Surrogate-model predictions

crystal, functional, work of separation W_sep [J/m^2]
orthorhombic CoB(210)/hexagonal MoN(10-10) interface, ML-r²SCAN+rVV10, 3.44
Pnma Co2Si(001) on P63/mmc Re(0001), ML-r²SCAN+rVV10, 4.95